I-42d ZnGeP2 (100)/F-43m GaAs (110) by ML-r2SCAN+rVV10 with HSE06 band edges → valence offset (film less substrate) -0.24 eV
Fm-3m Ar(100) on Immm CsS(101) by ML-r2SCAN+rVV10 with HSE06 band edges → valence offset (film less substrate) -7.04 eV